Surrogate-model predictions for real and hypothetical materials

ML-RPBE predicts that the (011̄) face of NiMo₃S₄ (space group No. 2) has a RPBE adsorption energy of C of 3.15 eV. ML-LDA gives Si16AgIr10Pt5 (space group Imm2) an enthalpy of formation of -0.66 eV per atom. ML-r2SCAN+rVV10 predicts that AlInAs₂(100) (P4̄m2) [zincblende (110)] on top of CuS(0001) (P6₃/mmc) (remark: this method failed a lab check) has an ideal work of separation (W_sep) of 1.05 J/m². ML-r²SCAN gives ZrNi₂Ga/CdS(0001) an interface energy of -0.76 J/m². ML-r2SCAN+rVV10 predicts that RbY₂Se₆ (space group No. 71) has an estimated Eg of 0.00 eV. ML-r²SCAN predicts that AuSiF₆ (space group No. 2) has a modulus of elasticity in shear of 14.8 GPa. ML-BEEF-vdW, on RPBE's structures gives the (112̄1) face of Ir₂Sc (space group No. 189) a BEEF-vdW-computed energy of adsorption for OH of -1.29 eV. ML-r2SCAN+rVV10 predicts that AgPtSbS₂ (space group No. 9) has a compression modulus of 84 GPa. ML-r²SCAN gives crystalline HfVN2 on amorphous HfO2 with 2 O/nm² between them (remark: a learned potential made the glass) a work of adhesion Wad for rigid separation of 3.77 J/m². an ML model of an optimally tuned hybrid with r2SCAN's spin-orbit coupling predicts that CsRbCdSiSe4 (space group C2/c) has an estimated Eg of 3.91 eV. ML-r2SCAN+rVV10 predicts that BiNbF10 (space group P-1) has an effective mass of electrons of 1.97 m₀. ML-r²SCAN predicts that CsRb₅Po₃ (space group No. 62) has a high-frequency dielectric constant ε∞ (r2SCAN) of 4.05. ML-r2SCAN+rVV10 predicts that amorphous Ge17As23Si8Se52 (remark: a learned potential made the glass) has a ΔEf of -0.15 eV per atom. ML-r2SCAN+rVV10 predicts that melt-quenched amorphous SiTiNaOx (Si:Ti:Na = 76:14:10) (remark: a learned potential made the glass) has a Young modulus of 60 GPa. ML-r²SCAN predicts that Sc₃Co₂₀B₆ (space group No. 229) has an estimated Eg of 0.00 eV. ML-r2SCAN+rVV10 gives melt-quenched amorphous Ga–Si–Se (22 at.% Ga, 8 at.% Si and 70 at.% Se) (remark: a learned potential made the glass) a ΔEf of -0.39 eV per atom. ML-r²SCAN gives melt-quenched amorphous germanium hafnium titanium tellurium oxide (Hf/(Ge+Hf+Ti+Te) = 0.12, Te/(Ge+Hf+Ti+Te) = 0.05, Ti/(Ge+Hf+Ti+Te) = 0.04) (remark: a learned potential made the glass) a DC dielectric constant of 7.6. ML-r²SCAN predicts that amorphous La55Si33Ta12 oxide (remark: a learned potential made the glass) has a formation energy E_f of -3.41 eV per atom. ML-r2SCAN on a learned potential's paths gives migration of the Ge interstitial in zirconium digermanide (space group No. 63) (path: the easiest) a migration energy of 0.46 eV. ML-r2SCAN+U predicts that MgNiZrO₄ (space group No. 91) has a hole effective mass of 6.2 m₀. ML-r²SCAN predicts that HfZnGa₂ (space group No. 139) has an electrical resistivity at 300 K of 13.3 μΩ-cm. ML-r2SCAN+rVV10 with HSE06 band edges gives a Gaᵢ center in CsGaSe₂ (space group No. 122) (remark: further charges may be stable) a transition level ε(+/0) measured from the VBM of 2.25 eV. ML-HSE06 gives BePO₂N (space group No. 25) an electronic part of the relative permittivity (εel) of 3.05. ML-HSE06+D3 gives AgTaB₂O₆ (space group No. 31) an enthalpy of formation of -2.32 eV per atom. ML-r2SCAN on a learned potential's paths gives migration of the Al interstitial in KAl₃Ge (space group No. 129) (path: the easiest) a migration energy of 0.41 eV. ML-r2SCAN with hybrid band edges predicts that amorphous Hf0.9P0.1O2.05 on monolayer WSe2 (remark: a learned potential made the glass; this method failed a lab check) has a CBO (barrier for electrons) of 1.55 eV. ML-r²SCAN gives a neutral La vacancy in LaAuCo2 (space group Cmcm) (La-rich) a formation energy of 3.34 eV. ML-r²SCAN predicts that melt-quenched amorphous W–Si (53 at.% W and 47 at.% Si) (remark: a learned potential made the glass; the modulus is about 15% above a fully relaxed glass's) has a Young modulus of 216 GPa. ML-r²SCAN predicts that a dilute Th solute in molybdenum has a heat of solution ΔH_sol from the pure element of 2.04 eV. ML-r2SCAN with HSE06 band edges gives a V_Ca center in Ca₂Al₅F₁₉ (space group No. 2) (growth conditions giving the lowest defect formation energy) (remark: further charges may be stable) a defect formation energy with EF halfway between the VBM and CBM of -0.93 eV. ML-LDA gives MgTlAs (space group No. 166) an estimated Eg of 0.00 eV. ML-r²SCAN gives V6GaAl2 (space group P-1) a modulus of elasticity in shear of 75 GPa.